Estimates, from a fitted model

# ML-estimated polycrystalline Poisson's ratio
Ti3Al1.1C1.7Au0.1: 0.19
MgCu2Al: 0.28
Sr2Ca6H6N5: 0.22
Ti6InSiC4 (P63/mmc): 0.19
Al0.8Co6.32W0.8272Ca0.0528: 0.29
La0.7Ho2.3NbO7: 0.27
Ti0.8Ga0.2: 0.31
LaN3F12: 0.31
RbNaZnO2: 0.30
Ge0.94Ga0.06Te: 0.24
BLi0.24N2.76: 0.23
Ho3S7P: 0.28
Na2C2O5: 0.29
Pt5Si3: 0.35
Y0.2Sc0.8N: 0.18
orthorhombic Mo7C3 (Pnma): 0.28
NaIO2: 0.30
ZrC0.864N0.096: 0.19
Ti6AlSiN4: 0.22
In0.8Sn0.2: 0.43
Sc4PrS2: 0.27
Ba2Se: 0.27
Mn3Cu2Se8 (C2/m): 0.32
ZrH4C4N: 0.29